Machine-learning estimates for materials that may not exist (not simulated directly):

compound; theory; remark; modulus of elasticity [GPa]
amorphous Si90Al10 oxynitride with 47% N; ML-r2SCAN+rVV10; a learned potential made the glass; 161
amorphous P63B23Co14; ML-r2SCAN meta-GGA; "a learned potential made the glass; the modulus is about 15% above a fully relaxed glass's"; 104
amorphous Mo73Fe27; ML-r2SCAN meta-GGA; "a learned potential made the glass; the modulus is about 15% above a fully relaxed glass's"; 159
melt-quenched amorphous Si–Zr–O–N (32.5 at.% Si, 9.2 at.% Zr, 8.2 at.% O and 50.1 at.% N); ML-r2SCAN+rVV10; a learned potential made the glass; 199
melt-quenched amorphous Hf17.4Al13.1Zr5O64.5; ML-r2SCAN+rVV10; a learned potential made the glass; 152
melt-quenched amorphous Hf16Al9.1Si7Ge2.8O65.2; ML-r2SCAN+rVV10; a learned potential made the glass; 121
melt-quenched amorphous CaNbC (atomic ratio Ca:Nb:C = 23:6:71, ρ = 2.836 g/cm³); ML-r2SCAN+rVV10; a learned potential made the glass; 216
melt-quenched amorphous WB (atomic ratio W:B = 42:58, ρ = 1.972 g/cm³); ML-r2SCAN+rVV10; a learned potential made the glass; 262